Estimates, from a fitted model

# ML-estimated electronic permittivity; ML-estimated fundamental gap [eV]
CoC5IO5: 2.95, 3.7
Co5Ta4O15: 4.60, 2.8
Ag2Re3Se6: 12.3, 0.57
BC3N5: 2.92, 5.1
MoAs2S7: 6.9, 1.7
Bi6Hf2Dy2Se3O13: 7.4, 1.5
Zn2SrNa6Sb2As2: 8.3, 1.0
NbNaSiO5: 3.60, 4.1
HgFeCsBr6: 3.98, 2.1
Ir2CdS4: 9.5, 1.4
ZnCo2S4: 10.4, 1.0
BeAs3: 12.6, 0.8
Ti5Zr2O14: 5.6, 3.4
Rb0.6Cs0.4Br: 2.48, 6.9
BaLa1.25Gd0.75O4: 4.24, 4.9
CuCa4O6: 4.30, 1.8
KNb0.99P0.01O3: 4.90, 3.2
Ca1.83Mg1.17Nb0.83O6.39: 3.82, 3.6
Fe2O2(CN2): 4.96, 1.7
AlMo0.08S0.92Cl3O2: 2.71, 3.2
Al4Ba10SiSb4P8: 8.6, 1.0
AgTmIBr3: 4.06, 3.6
Zn2Si: 15.8, 0.9
ZnBeP2Se5: 7.1, 2.1